Output of a DFT surrogate for known or invented materials.

[ML-HSEsol] dicalcium silicide (Ca2Si) (Pnma) (remark: without LO-TO splitting): top zone-centre optical mode = 284 cm-1
[ML-r²SCAN] strontium hydride fluoride (SrHF) (P4/nmm) (remark: without LO-TO splitting): top zone-centre optical mode = 904 cm-1
[ML-r²SCAN] Co2HfSb (P63/mmc) (remark: without LO-TO splitting): top zone-centre optical mode = 249 cm-1
[ML-r²SCANh] ZnHfMoO6 (C2) (remark: without LO-TO splitting): top zone-centre optical mode = 855 cm-1
[ML-r²SCAN] MgMnS2 (R3m) (remark: without LO-TO splitting): top zone-centre optical mode = 342 cm-1
[ML-r²SCAN] TiCuGe (F-43m) (remark: without LO-TO splitting): top zone-centre optical mode = 248 cm-1
[ML-PBEsol+U] Sr2Cu3O4Cl2 (I4/mmm) (remark: without LO-TO splitting): top zone-centre optical mode = 588 cm-1
[ML-r²SCAN+U] ScIn2MoAuO7 (P-1) (remark: without LO-TO splitting): top zone-centre optical mode = 783 cm-1
[ML-r²SCAN] KAg3Pd4F12 (Pnma) (remark: without LO-TO splitting): top zone-centre optical mode = 513 cm-1
[ML-HSE] InPaO4 (C2/c) (remark: without LO-TO splitting): top zone-centre optical mode = 712 cm-1
[ML-r²SCAN+U] Ba4NdW3O12 (R-3m) (remark: without LO-TO splitting): top zone-centre optical mode = 817 cm-1
[ML-r²SCAN] NdInO3 (Pnma) (remark: without LO-TO splitting): top zone-centre optical mode = 626 cm-1
[ML-r²SCAN] La8CuRuPtRh (P4mm) (remark: without LO-TO splitting): top zone-centre optical mode = 137 cm-1
[ML-r²SCAN+rVV10] Ba8Sc4S9 (P1) (remark: without LO-TO splitting): top zone-centre optical mode = 333 cm-1
[ML-r²SCAN] ScAlCS (Pna21) (remark: without LO-TO splitting): top zone-centre optical mode = 715 cm-1
[ML-r²SCAN] Al8SbP7 (P-4m2) (remark: without LO-TO splitting): top zone-centre optical mode = 464 cm-1
[ML-r²SCAN] K2Np2O7 (C2/c) (remark: without LO-TO splitting): top zone-centre optical mode = 801 cm-1
[ML-r²SCAN+rVV10] CaZnTe2 (Pmn21) (remark: without LO-TO splitting): top zone-centre optical mode = 224 cm-1
[ML-r²SCAN+U+rVV10] LaRh2O6 (P-31m) (remark: without LO-TO splitting): top zone-centre optical mode = 651 cm-1
[ML-r²SCAN] Np(P2S6)2 (I41/a) (remark: without LO-TO splitting): top zone-centre optical mode = 639 cm-1
[ML-r²SCAN] Hf4Fe5N6 (C2) (remark: without LO-TO splitting): top zone-centre optical mode = 683 cm-1
[ML-r²SCAN] Na5EuTaP4 (Cc) (remark: without LO-TO splitting): top zone-centre optical mode = 422 cm-1
[ML-r²SCAN] Bi2AsSe (R-3m) (remark: without LO-TO splitting): top zone-centre optical mode = 158 cm-1
[ML-r²SCAN] Sr3CuTa2O9 (C2/m) (remark: without LO-TO splitting): top zone-centre optical mode = 867 cm-1
[ML-r²SCAN] La2YSc3Se (P1) (remark: without LO-TO splitting): top zone-centre optical mode = 213 cm-1
[ML-HSE] K5AlO4 (P21/c) (remark: without LO-TO splitting): top zone-centre optical mode = 731 cm-1
[ML-r²SCAN] Ba3SiSe5 (I4/mcm) (remark: without LO-TO splitting): top zone-centre optical mode = 455 cm-1
[ML-r²SCAN] BaYErO4 (Fmmm) (remark: without LO-TO splitting): top zone-centre optical mode = 633 cm-1
[ML-r²SCAN+rVV10] K4CuAgAs2 (C2/m) (remark: without LO-TO splitting): top zone-centre optical mode = 268 cm-1
[ML-r²SCAN] yttrium phosphate (YPO4) (I41/amd) (remark: without LO-TO splitting): top zone-centre optical mode = 1065 cm-1
[ML-r²SCAN] Ca2TiSiN4 (I-4) (remark: without LO-TO splitting): top zone-centre optical mode = 890 cm-1
[ML-r²SCANh] SrNiUSe3 (Cmcm) (remark: without LO-TO splitting): top zone-centre optical mode = 221 cm-1